* TbHg(100) contact to Ca4Bi2O(001): ML-r2SCAN+rVV10 with HSE06 band edges (remark: this method failed a lab check; 4f levels left out) electron barrier 0.12 eV